Learned estimates of DFT results (not simulated directly):

We ran ML-HSE06+SOC on In0.75Al0.125Ga0.125P/Al0.875Ga0.125As0.75Sb0.25 on GaAs0.3125Sb0.6875(110) (remark: this method failed a lab check) and found that its E_v(In0.75Al0.125Ga0.125P) - E_v(Al0.875Ga0.125As0.75Sb0.25) is -0.3 eV.